Mg2Sr3S3F4 [P-4m2] / ML-r2SCAN+SOC / conduction spin splitting coefficient α: 0.0629 eV Å
C14H14O2Se [P-1] / ML-r2SCAN+SOC / conduction spin splitting coefficient α: 0.0000 eV Å